Approximate values from a learned model (not first-principles results)

At the ML-r²SCAN level, amorphous SiAlO$_{x}$N$_{y}$ (Si:Al = 74:26, O:N = 86:14) (remark: a learned potential made the glass) shows a ΔE$_{f}$ of -2.64 eV per atom. According to ML-r2SCAN+D3, amorphous S7Sb2Si6Te85 (remark: a learned potential made the glass) has a ΔE$_{f}$ of 0.07 eV per atom. At the ML-r2SCAN+D3 level, amorphous As$_{12}$S$_{80}$Si$_{8}$ (remark: a learned potential made the glass) shows a ΔE$_{f}$ of -0.12 eV per atom. At the ML-r²SCAN level, amorphous SiLaAlO$_{x}$N$_{y}$ (Si:La:Al = 78:12:10, O:N = 88:12) (remark: a learned potential made the glass) shows a ΔE$_{f}$ of -2.77 eV per atom.